non-crystalline P0.78W0.13Zn0.09O2.43 / ML-r2SCAN+rVV10 (remark: a learned potential made the glass) / density 3.3 g/cm³
AlSc6Sr9P13 (P1) / ML-r2SCAN+rVV10 / mean linear thermal expansion at 300 K 10 ppm/K
Pt2Te3 on InGaP2(001) / ML-r2SCAN with HSE06 band edges (remark: this method failed a lab check) / electron barrier 1.1 eV
amorphous As12Ga11Ge8Se62S7 / an ML model of a learned potential / density 4.1 g/cm³
largely disordered BaLa–a-Al2O3 interface / ML-r²SCAN (remark: a learned potential made the glass) / unrelaxed work of separation 3.1 J/m²
Ga4Ta4Si2C9 (P-3m1) / ML-PBEsol / estimated band gap 0.0 eV
CaBa3Rb4KCl13 (Pm) / ML-HSE06+D3 / estimated band gap 6.5 eV
ZnP2 (C2/c), (111) surface plane / ML-r²SCAN / ionization energy 5.0 eV